# A fitted model's guesses for possibly hypothetical materials

orthorhombic GaBa3S4Cl in Pnma
functional: ML-r2SCAN+rVV10
estimated Eg: 3.5 eV

tetragonal CdPd5P in P4/mmm, (100) face
functional: ML-r²SCAN
work function Φ: 4.5 eV

orthorhombic Au3Sn13 in Amm2
functional: ML-r²SCAN
formation energy per atom: 0.0 eV atom⁻¹

tetragonal NiSi2Al2B in P4/mmm, neutral Si-site vacancy, at the Si-rich extreme
functional: ML-r²SCAN
formation energy E_f: 0.1 eV